Machine-learning estimates for real and hypothetical materials:

Q: What does ML-r2SCAN+rVV10 with HSE06 band edges give for P3̄m1 HfS₂(0001) with a Fm3̄m CaS(100) overlayer?
A: The valence band step from HfS₂ to CaS is 1.1 eV.

Q: What does ML-r2SCAN with HSE06 band edges give for Lu on K's site in KCu4AsS4 (P21) (in the growth that favours it most) (remark: further charges may be stable)?
A: The defect formation energy with EF halfway between the VBM and CBM is 2.8 eV.

Task: estimate the ML-DFT-HSE06 result for Tl3La2BiTe6 (C2/m).
Answer: estimated band gap 1.2 eV

Task: estimate the ML-DFT-r2SCAN result for Fe₃Ta₂Ge₂ (R3m).
Answer: hole mass 1.6 m_e